Machine-learning estimates, not calculations

Formula & Space group & Case & Functional & Result \\
\hline
monoclinic HfO$_{2}$ & P2$_{1}$/c, #14 & pair made of Cu in an interstitial position and F in an interstitial position & surrogate HSE06 & association energy (energy cost of separating the pair) for Cu$_\text{i}^{+1}$ + F$_\text{i}^{-1}$ ⇌ (Cu$_\text{i}$-F$_\text{i}$)$^{0}$ 0.64 eV \\
alpha-Al$_{2}$O$_{3}$ & R-3c, #167 & pair made of Cu in an interstitial position and Fe in an interstitial position & surrogate HSE06 & association energy (energy cost of separating the pair) for Cu$_\text{i}^{+1}$ + Fe$_\text{i}^{+1}$ ⇌ (Cu$_\text{i}$-Fe$_\text{i}$)$^{+2}$ 0.02 eV \\